Estimates, from a fitted model

Columns: ML-estimated heat conductivity [W m⁻¹ K⁻¹]; ML-estimated Debye temperature [kelvins]
Sr1.008Mg0.984Co0.005Mn0.0012Ni0.0018C2O6, 3.62 497
Sc2Si1.75C0.25O7, 5.6 684
ordered Cl0.5I0.5Zn, 1.43 161
HfSbIr, 7.5 274
Ba0.8Sr0.2H2, 2.33 259
Sr3CdIrS6, 1.09 260
CeOBiSe2, 0.82 196
Rh3Si, 13.6 368
CuCr1.18Sn0.82S4, 1.35 310
Li0.2CdAs0.2P1.8 (I4122), 1.88 281
CsH3Pb6ICl15, 0.339 139
Ca6La2Zr2Ge9O31, 1.81 441
K3PS3, 1.20 219
Ba2CuTe0.89W0.11O6, 2.20 347
SeF4, 1.28 184
CdF, 4.55 222